Machine-learning estimates, not calculations

Crystal  Symmetry  Case  Theory  Remark  Result
o-HfO2  Pca21  Lu substituting for Hf next to one Se atom in place of a host O atom  ML-HSE06  shallow levels aren't counted  +1/-1 thermodynamic level (from VBM) 2.02 eV
HfZrO4  Pc  Y occupying one Hf site immediately neighbouring Li substituting for Zr, an ordered alloy  ML-predicted HSE06  shallow levels aren't counted  position of the -1/-2 level above the VBM 1.46 eV
wurtzite GaN  -  Ta on the Ga site beside a Mo_Ga substitution  estimated HSE06  shallow levels aren't counted  +4/+3 charge-state transition energy above the VBM 0.6 eV
zinc-blende SiC  -  extra, interstitial lithium atom paired with interstitial manganese  ML-predicted HSE06  shallow levels aren't counted  E(+2/+1) − E_VBM 1.25 eV
diamond cubic Si  Fd-3m  single P atom replacing Si directly beside Mn at an interstitial site  ML-predicted HSE06  shallow levels aren't counted  location of ε(+1/0) above the valence band edge 0.87 eV
wurtzite AlN  -  Mn on Al's site next to interstitial Na  surrogate HSE06  shallow levels aren't counted  location of ε(+2/+1) above the valence band edge 0.73 eV
β-Si3N4  -  nearest-neighbour pair of Ag occupying one Si site and the Mg-on-Si substitution  surrogate HSE06  shallow levels aren't counted  -2/-3 ionization level above the VBM 2.18 eV
cubic GaSb  -  extra H atom between lattice sites next to In on the Ga sublattice  ML-estimated HSE06  shallow levels aren't counted  ε(+1/-1) referenced to the valence band edge 0.48 eV
monoclinic ZrO2  -  single Sn atom replacing Zr and one Ga atom in place of a host Zr atom on neighbouring sites  ML-estimated HSE06  shallow levels aren't counted  location of ε(-1/-3) above the valence band edge 4.26 eV
HfSiO4  I41/amd  nearest-neighbor pair of a magnesium atom occupying a hafnium site and boron in place of one hafnium atom  ML-HSE06  shallow levels aren't counted  E(+1/0) − E_VBM 0.54 eV
wurtzite ZnO  P63mc  C interstitial beside Ga substituting for Zn  estimated HSE06  shallow levels aren't counted  position of the +3/+2 level above the VBM 0.53 eV
theta-Al2O3  -  W-on-Al substitution in the first coordination shell of the Na interstitial  ML-HSE06  shallow levels aren't counted  transition level above valence band (+3/+2) 2.26 eV
β-Ga2O3  -  nearest-neighbor pair of a Ti_Ga substitution and strontium replacing a gallium atom  estimated HSE06  shallow levels aren't counted  transition level for 0/-1 relative to the VBM 4.17 eV
anatase TiO2  -  Ba_Ti substitution paired with interstitial C  ML-predicted HSE06  shallow levels aren't counted  energy of the 0/-1 transition above the valence band top 3.49 eV
α-quartz SiO2  -  Sr on the Si site beside N at an O site  ML-HSE06  shallow levels aren't counted  position of the -1/-2 level above the VBM 4.93 eV
bixbyite In2O3  Ia-3  single Be atom replacing In immediately neighbouring a single Si atom replacing In  ML-HSE06  shallow levels aren't counted  +1/0 level, VBM-referenced 1.22 eV